Rough figures, taken from calculations and perturbed at random

approximate HSE06 gives the C_{O}-V_{O} associate in monoclinic HfO2 (remark: C_O–v_O(+6) may not be converged) a binding energy ((C_{O}–V_{O})^{6+} from C_{O}^{4+} + V_{O}^{2+}, positive if bound) of -0.51 eV.
approximate HSE06 gives the As_{Si}-Pt_{Si} associate in Si a binding energy (neutral defects, positive if bound) of 1.09 eV.
approximate HSE06 predicts that the C_{Al}-Hf_{Al} associate in α-Al2O3 has a binding energy ((C_{Al}–Hf_{Al})^{2+} from C_{Al}^{1+} + Hf_{Al}^{1+}, positive if bound) of 0.4 eV.
approximate HSE06 predicts that hydrogen interstitial migration in AlN (q=+1) has an energy barrier for migration within the (0 0 1) plane of 0.58 eV.
approximate HSE06 predicts that vacancy-assisted diffusion of substitutional gallium on silicon sites in cubic CSi (No. 216) (3C, q=-2, unpaired electrons: 3) (remark: The lowest form has the vacancy as far from the guest as the definition allows, so they may repel, and be kept together only by the definition; If the spin changes on the way, to 1 unpaired electrons, the barrier in r2SCAN could be as low as 3.69 eV; If the spin changes on the way, to 1 unpaired electrons, the barrier in HSE06 could be as low as 3.60 eV) has a 3D migration energy barrier E_m of 3.62 eV.
approximate HSE06 gives Sn on Ga's site next to a vacancy of Ga in wurtzite GaN (P63mc) a donor ionization energy (1+/0) of 2.14 eV.
approximate HSE06 predicts that Ca on Ga's site next to Li on Ga's site in beta-Ga2O3 (C2/m) (remark: the host may rearrange around Ca_Ga–Li_Ga(+1)) has an ε(1+/0) − E_v of 0.43 eV.